Estimates, from a fitted model

It is known that MgScP<sub>3</sub>Ir has an ML-estimated elastic constant C44 of 55 gigapascals.